ML-r²SCAN gives a (01$\bar{1}$2)-oriented Sc$_{2}$Ga$_{5}$O$_{10}$ surface (#166) a surface energy of 0.75 J/m². ML-r²SCAN predicts that the (10-10) surface of CsDyO2 (P63/mmc) has a surface energy of 0.53 J/m².